Rough figures, taken from calculations and perturbed at random.

The approximate HSE06 + SOC prediction for the ΔEv (first layer relative to the second layer) of Ge/Al0.6875Ga0.3125As0.6875P0.3125 on Ge(110) is 1.27 eV.
Approximate HSE06 + SOC puts the ΔEv (first layer relative to the second layer) for the Cd0.1875Mg0.8125Se–ZnS0.125Se0.3125Te0.5625 heterointerface grown on InP(001) at -1.03 eV.
Density functional theory with approximate dielectric-dependent hybrid + SOC puts the ΔEv (first layer relative to the second layer) for the KTaO3–KTa0.75Nb0.25O3 heterointerface grown on KTaO3(001) at -0.10 eV.
In this work, the ΔEv (first layer relative to the second layer) for the β-Al0.25Ga1.75O3–β-Ga2O3 heterointerface grown on β-Al1.25Ga0.75O3(010) (remark: this method failed a lab check: barrier for holes) at the approximate dielectric-dependent hybrid + SOC level is 0.02 eV.
Q: What is the approximate HSE06 + SOC ΔEv (first layer relative to the second layer) for the AlSb–In0.25Ga0.75As0.4375Sb0.5625 heterointerface grown on InAs(001)? A: about -0.2 eV.
Going by approximate dielectric-dependent hybrid + SOC, the ΔEv (first layer relative to the second layer) for Sr0.5Pb0.5SnO3/Sr0.5Ca0.5Hf0.25Ti0.75O3 on NdScO3(001) should be about 0.49 eV.
The approximate HSE06 + SOC result for the ΔEv (first layer relative to the second layer) of the In0.75Al0.25As0.375P0.625–In0.875Al0.125P heterointerface grown on InP(001) is about 0.17 eV.
